Surrogate-model predictions

[ML-estimated HSE06] alpha-Al2O3 (space group R-3c), Be on Al's site next to Sc on Al's site: E_b for (Be_Al–Sc_Al)[0] from Be_Al[0] + Sc_Al[0] (> 0 is attractive) = 0.32 eV
[estimated r²SCAN] polar orthorhombic hafnium(IV) oxide, vacancy-assisted diffusion of substitutional Ni on Hf sites, doubly positive: migration barrier = 2.82 eV
[ML-predicted HSE06] beta-gallium sesquioxide (space group C2/m, monoclinic), substitutional Te on the O site adjacent to the O vacancy (Te_O–V_O): E_b for (Te_O–V_O)[+6] from Te_O[+4] + V_O[+2] (> 0 is attractive) = -1.37 eV
[estimated HSE06] diamond-cubic elemental silicon, interstitial Ni (Ni_i) diffusion, singly positive: migration barrier = 0.19 eV